- germanium-arsenic-selenium glass (20 at.% Ge, 66 at.% As and 14 at.% Se): ML-r2SCAN+rVV10 (remark: a learned potential made the glass) Young's modulus of elasticity 34 GPa